PbSe(110) on a GeSe(100) substrate by ML-r²SCAN+rVV10 (remark: this method failed a lab check) => work per unit area to separate the interface into two free surfaces 0.42 J m-2
La4Ti3O12(10-14) on a NaBr(100) substrate by ML-r²SCAN+rVV10 (remark: this method failed a lab check) => work per unit area to separate the interface into two free surfaces 0.62 J m-2
monoclinic Ga2O3(100) on a Si2N2O(110) substrate by ML-r²SCAN+rVV10 (remark: this method failed a lab check) => work per unit area to separate the interface into two free surfaces 1.76 J m-2
Lu2WO6(001) on an AlP(110) substrate by ML-r²SCAN+rVV10 (remark: this method failed a lab check) => work per unit area to separate the interface into two free surfaces 1.59 J m-2
Ge(111) on a Cu(100) substrate, lattice match 4 by ML-r²SCAN+rVV10 (remark: this method failed a lab check) => work per unit area to separate the interface into two free surfaces 2.50 J m-2
Al(100) on a Ba2PCl(0001) substrate by ML-r²SCAN+rVV10 (remark: this method failed a lab check) => work per unit area to separate the interface into two free surfaces 0.40 J m-2
Pt(100) on a cubic CdS(110) substrate by ML-r²SCAN+rVV10 (remark: this method failed a lab check) => work per unit area to separate the interface into two free surfaces 2.07 J m-2
I41/amd ThSiO4(100) on P3121 BaZnO2(10-10) by ML-r²SCAN+rVV10 (remark: this method failed a lab check) => work per unit area to separate the interface into two free surfaces 1.72 J m-2
CaS(100) on a MnIr(112) substrate by ML-r²SCAN+rVV10 (remark: this method failed a lab check) => work per unit area to separate the interface into two free surfaces 1.70 J m-2
BiCuS2(001) on an AlSb(110) substrate by ML-r²SCAN+rVV10 (remark: this method failed a lab check) => work per unit area to separate the interface into two free surfaces 0.63 J m-2
Fm-3m Th(111) on Pnma Mg2Si(100) by ML-r²SCAN+rVV10 (remark: this method failed a lab check) => work per unit area to separate the interface into two free surfaces 1.75 J m-2
Fm-3m CaTe(100) on I-4 Cu2ZnSnS4(001), fit 2 by ML-r²SCAN+rVV10 (remark: this method failed a lab check) => work per unit area to separate the interface into two free surfaces 0.83 J m-2
FePd(001) on a monoclinic Ga2O3(100) substrate, lattice match 2 by ML-r²SCAN+rVV10 (remark: this method failed a lab check) => work per unit area to separate the interface into two free surfaces 1.49 J m-2
CaMg2Sb2(0001) on a CsO(013) substrate by ML-r²SCAN+rVV10 (remark: this method failed a lab check) => work per unit area to separate the interface into two free surfaces 0.27 J m-2
HfC(100) on a CaCd2Sb2(10-11) substrate by ML-r²SCAN+rVV10 (remark: this method failed a lab check) => work per unit area to separate the interface into two free surfaces 0.90 J m-2
Ba2ZrO4(001) on a PbSe(100) substrate by ML-r²SCAN+rVV10 (remark: this method failed a lab check) => work per unit area to separate the interface into two free surfaces 0.68 J m-2
Ti2AlC(0001) on a KF(100) substrate by ML-r²SCAN+rVV10 (remark: this method failed a lab check) => work per unit area to separate the interface into two free surfaces 0.62 J m-2
Be(0001) on a NiSb2(101) substrate by ML-r²SCAN+rVV10 (remark: this method failed a lab check) => work per unit area to separate the interface into two free surfaces 1.55 J m-2
InN(11-20) on an AgScO2(01-12) substrate by ML-r²SCAN+rVV10 (remark: this method failed a lab check) => work per unit area to separate the interface into two free surfaces 1.25 J m-2
Pmc21 ScAlN2(100) [wurtzite (11-20)] on P-3m1 HfS2(0001) by ML-r²SCAN+rVV10 (remark: this method failed a lab check) => work per unit area to separate the interface into two free surfaces 0.59 J m-2
Fe3Al2Si4(010) on a V3B4(112) substrate by ML-r²SCAN+rVV10 (remark: this method failed a lab check) => work per unit area to separate the interface into two free surfaces 3.82 J m-2
I4/mmm SrO2(001) on F-43m ZnS(110) by ML-r²SCAN+rVV10 (remark: this method failed a lab check) => work per unit area to separate the interface into two free surfaces 0.39 J m-2
Pd(111) on an YCuS2(001) substrate by ML-r²SCAN+rVV10 (remark: this method failed a lab check) => work per unit area to separate the interface into two free surfaces 1.59 J m-2
YPd3(110) on a Pd20Te7(11-20) substrate by ML-r²SCAN+rVV10 (remark: this method failed a lab check) => work per unit area to separate the interface into two free surfaces 3.04 J m-2